Predictions of a model fitted to DFT for real and hypothetical materials (not calculations).

K2Ag2ZnP2 in C2/m was studied in ML-HSE06 with spin-orbit coupling, where its estimated band gap equals 1.8 eV.

LuAl3WN30 in R-3m was studied in ML-hybrid DFT (HSE06), where its estimated band gap equals 2.4 eV.

Within ML-HSEsol, orthorhombic perovskite GdGaO3 is found to have an estimated band gap of 5.8 eV.

NaIO3 in P63 was studied in ML-hybrid DFT (HSE06), where its estimated band gap equals 5.0 eV.

OsPdSn6 in C2/m was studied in ML-hybrid DFT (HSE06), where its estimated band gap equals 0.0 eV.

Mg4Te3Se4 in P-3 was studied in ML-hybrid DFT (HSE06), where its estimated band gap equals 1.2 eV.

Ag2Ga2TeSe3 in C2 was studied in ML-HSEsol, where its estimated band gap equals 1.4 eV.

Within ML-QSGW, Al2SnTe in I-42d is found to have an estimated band gap of 1.8 eV.

Within ML-hybrid DFT (HSE06), AlS in P-62m is found to have an estimated band gap of 2.2 eV.

Within ML-hybrid DFT (HSE06), SiPCl in P6_3 is found to have an estimated band gap of 3.7 eV.

Within ML-hybrid DFT (HSE06), K2TiO3 in Pnma is found to have an estimated band gap of 5.4 eV.

CaCuCrS3 in P2/m was studied in ML-DD-r2SCANH with spin-orbit coupling, where its estimated band gap equals 1.4 eV.